Estimates for ideal, clean interfaces

According to surrogate r2SCAN+rVV10, YOF(0001)/Bi2Ti4O11(201) has an ideal work of separation (W_sep) of 0.8 J m-2.
According to surrogate r2SCAN+rVV10, P63/mmc Ti3Al(20-21) on Pm-3m NbRh3(100) has an ideal work of separation (W_sep) of 5.9 J m-2.
According to surrogate r2SCAN+rVV10, CuAl(10-1)/Ti3AlN(111) has an ideal work of separation (W_sep) of 3.2 J m-2.
According to surrogate r2SCAN+rVV10, NiSb(10-10)/PrCd(100) has an ideal work of separation (W_sep) of 2.5 J m-2.
According to surrogate r2SCAN+rVV10, CaSe(100)/SrN6(001) has an ideal work of separation (W_sep) of 0.4 J m-2.
According to surrogate r2SCAN+rVV10, Ru(10-11)/MoB2(10-11) has an ideal work of separation (W_sep) of 5.5 J m-2.
According to surrogate r2SCAN+rVV10, DyH2(110)/YNiSb(110) (remark: this method failed a lab check: work of separation) has an ideal work of separation (W_sep) of 1.6 J m-2.
According to surrogate r2SCAN+rVV10, cubic ZnS(110)/K3AuO(110) has an ideal work of separation (W_sep) of 0.5 J m-2.
According to surrogate r2SCAN+rVV10, Au(100)/CuS(0001) has an ideal work of separation (W_sep) of 1.6 J m-2.
According to surrogate r2SCAN+rVV10, Nb5Ge3(211)/YOF(01-12) (remark: this method failed a lab check: work of separation) has an ideal work of separation (W_sep) of 1.3 J m-2.
According to surrogate r2SCAN+rVV10, CoSn2(110)/TiAl3(001) has an ideal work of separation (W_sep) of 2.5 J m-2.
According to surrogate r2SCAN+rVV10, CaHBr(001)/trigonal Si3N4(10-10) has an ideal work of separation (W_sep) of 0.4 J m-2.
At the surrogate r2SCAN+rVV10 level, Pbcn W2C(111) on P4132 Mo3Al2C(100) shows an ideal work of separation (W_sep) of 5.4 J m-2.
At the surrogate r2SCAN+rVV10 level, BaAg5(0001)/Ca2Si(100) (remark: this method failed a lab check: work of separation) shows an ideal work of separation (W_sep) of 1.3 J m-2.
According to surrogate r2SCAN+rVV10, Gd2BiO2(103)/GaSb(110) (remark: this method failed a lab check: work of separation) has an ideal work of separation (W_sep) of 0.8 J m-2.
At the surrogate r2SCAN+rVV10 level, Ga2AsP(112) [zincblende (110)]/LaGaO3(001) shows an ideal work of separation (W_sep) of 1.5 J m-2.
At the surrogate r2SCAN+rVV10 level, cubic CuI(111)A/CaCd2P2(0001) shows an ideal work of separation (W_sep) of 0.7 J m-2.
According to surrogate r2SCAN+rVV10, RuP2(101)/AgGaS2(101) has an ideal work of separation (W_sep) of 1.2 J m-2.
At the surrogate r2SCAN+rVV10 level, SrTiO3(100)/InGaP2(001) [zincblende (100)] shows an ideal work of separation (W_sep) of 1.4 J m-2.
At the surrogate r2SCAN+rVV10 level, InTe(111)/CaCd2P2(10-11) (remark: this method failed a lab check: work of separation) shows an ideal work of separation (W_sep) of 0.6 J m-2.
According to surrogate r2SCAN+rVV10, Re(10-11)/LuIr2(100) has an ideal work of separation (W_sep) of 4.8 J m-2.
According to surrogate r2SCAN+rVV10, Ir(100)/CuAl2(110) has an ideal work of separation (W_sep) of 5.7 J m-2.
At the surrogate r2SCAN+rVV10 level, YSe(100)/Pd(111) shows an ideal work of separation (W_sep) of 3.1 J m-2.
According to surrogate r2SCAN+rVV10, NbAu2(10-10)/CrB4(101) has an ideal work of separation (W_sep) of 4.2 J m-2.